Values estimated by a neural network (not calculations):

## Mn$_2$CaSrF$_8$ (space group P2$_1$)
ML-HSE06 results
high-frequency dielectric constant: 2.15